In place of calculations or measurements, all entries below give a machine-learned model's estimate of what the named method would yield. Some random noise has been added.

Using ML-HSE06, we find that the pair stabilization energy (energy saved by combining two neutral defects into a neutral complex) for Ge (Fd-3m) with an extra Ag atom between lattice sites sitting right next to Zn on a host lattice site is 1.3 eV.
With ML-HSE06, the defect-pair binding energy (all species neutral, positive for attraction) for SiGe, ordered as zinc blende (the real alloy is random) with substitutional Zn on the Ge site sitting right next to the Zn_Ge substitutional defect is 0.53 eV.
Applied to Au at an interstitial site and a single Hf vacancy in adjacent positions in the HfZrO4 lattice, ML-HSE06 gives the neutral-state binding energy as about 7.91 eV.
The value we adopt for the ML-HSE06 pair binding strength (energy by which the neutral pair lies below its separate neutral constituents) of a single Fe atom replacing Si paired with a single Cl interstitial at nearest-neighbour distance in Si is 1.33 eV.
Our ML-r2SCAN+rVV10 estimate of the work of adhesion (energy per area to part the interface into relaxed surfaces, leaving the impurity where the energy is lower) for the interface between V(110) and orthorhombic perovskite-type LaInO3(100) containing P impurities at 1.1e15 cm⁻² (remark: this method failed a lab check: a work of adhesion's change between two substrates) is 1.18 J/m2.
The predicted relaxed adhesion energy (work per area to split the interface, minimized over which surface keeps the impurity) for a layer of Be(0001) on a substrate of rhombohedral MoB2-type MoB2(10-14) with 4.3 atoms of O per square nanometre sandwiched between them (remark: not checked against measurements), using ML-r2SCAN, is 1.9 J/m2.
Within the ML-HSE06 approximation, the neutral-state binding energy for the nearest-neighbour configuration of Nb substituting for Si and substitutional Se on the Si site in SiGe, ordered as zinc blende (the real alloy is random) takes the value about 1.04 eV.
Checked the ML-r2SCAN relaxed adhesion energy (work per area to split the interface, minimized over which surface keeps the impurity) for the interface between NiAl(110) and MgF2(110) (rutile structure) containing B at 1/2 monolayer coverage (remark: not checked against measurements) and got about 0.3 J/m2.
ML-HSE06 interstitial trapping energy for the defect in Ge (Fd-3m) made by adding the Hf interstitial to a vacant site bordered by four Bi in substitutional positions (remark: all defects neutral): 0.91 eV.
The ML-r2SCAN interface segregation energy for an interface between NiSi and Ge(111) containing an interstitial Cr atom (remark: an idealized interface) is -2.72 eV.
